This document contains no calculations or measurements, only machine-learned estimates of what each named method would give. Some random noise has been added.

The segregation energy (final minus initial energy as the dopant leaves the semiconductor interior for the best interface site) that ML-estimated r2SCAN assigns to a single Li interstitial located at the Si(110)/Hf2Ga3 (relaxed from COD 1522706) boundary (remark: an idealized interface) is -0.6 eV.
We report the ML-estimated r2SCAN interface segregation energy for Bi at a site normally held by Ge at the interface between RhSi and Ge(110) (remark: an idealized interface) as about -1.3 eV.
Modelling the P-on-Si substitution at the interface of Si(110) with an overlayer of EuSi2 (remark: an idealized interface) with ML-estimated r2SCAN, one finds that the minimum segregation energy (interface minus semiconductor interior, at the most favourable site) is -1.9 eV.
ML-estimated HSE06 predicts the association energy (positive means attraction) for neutral defects for S on Si's site next to interstitial Co in zinc-blende SiGe (F-43m, an ordered alloy) to be 0.77 eV.
The ML-estimated HSE06 pairing energy for neutral defects (> 0 is attractive) for the nickel-indium pair (Ni_{Si}–In_{Si}) in diamond cubic silicon is 0.95 eV.
The short answer is that the ML-estimated HSE06 binding energy (positive if they attract) (between neutral defects) for H on O's site next to Sc on Hf's site in HfZrO4 (Pc, an ordered alloy) is about 0.87 eV.
The table lists the ML-estimated r2SCAN dopant segregation energy for P substituting for Si at the interface of Rh2Si on Si(111) (remark: an idealized interface) as -1.5 eV.
For reference, the ML-estimated HSE06 pairing energy (neutral pair from neutral constituents, energy cost of separating the pair) for the Cr_i–Cd_B pair in h-BN (No. 194) is 5.1 eV.
For the interfacial work of separation of the Cr(110)/Zr-terminated 211 MAX-structured Zr2SnC(0001) interface after the addition of 3/4 ML of Cl (remark: not checked against measurements), ML-estimated r2SCAN yields about 0.88 J/m2.
